Crystal, Space group, Theory, Bulk modulus [GPa]
Ba₆ZnIn, "P4̄n2, no. 118", ML-DFT (r2SCAN), 12.3
Sr₃P₂S₈, "R3̄c, no. 167", ML-r²SCAN+rVV10, 33.7